Estimates for ideal, clean interfaces

Si$_2$N$_2$O (100) (Cmc2$_1$) covered by TaSi$_2$ (0001) (P6$_4$22) / ML-estimated r²SCAN+rVV10 (remark: this method failed a lab check: work of separation) / ideal work of separation 2.7 J/m2